Machine-learning estimates, not calculations

P-6m2 MoC(11-20) on R-3c AlF3(10-11) was studied in ML-r²SCAN+rVV10 (remark: this method failed a lab check: work of separation), where its work of separation per unit area equals 0.95 J/m². Within ML-r²SCAN+rVV10, Cmcm BaPdS2(010) on Pnma Ca3AsN(110) is found to have a work of separation per unit area of 0.91 J/m².